HfSc2O in Immm was studied in ML-DFT-r2SCAN, where its rigidity modulus equals 66 GPa.

amorphous SiO2/HfO2 with an oxide layer of 75% Lu and 25% Sr was studied in ML-DFT-r2SCAN (remark: a learned potential made the glass; this method failed a lab check; the HfO2 is largely crystalline), where its Vt shift equals -0.50 V.

Ag2InScLi6O10 in R-3 was studied in ML-DFT-HSE06, where its predicted band gap equals 1.7 eV.

Hg8ZrTi7S24 in R3 was studied in ML-r2SCANh, where its optical dielectric constant equals 10.